Surrogate-model predictions

According to ML-predicted HSE06, the carbon–strontium complex (C_Ga–Sr_Ga) in GaN has a pair binding energy ((C_Ga–Sr_Ga)^+ formed from C_Ga^+ + Sr_Ga^0, positive means attraction) of 1.56 eV.

According to ML-predicted HSE06, In on Hf's site next to a vacancy of Hf in monoclinic HfO2 (space group P21/c) has a pair binding energy (neutral defects, positive means attraction) of 0.8 eV.